Within ML-r²SCAN, a-Hf20.8Al13.4Sr5.1O48.6N12.1 (remark: a learned potential made the glass) is found to have a static relative permittivity of 15.6.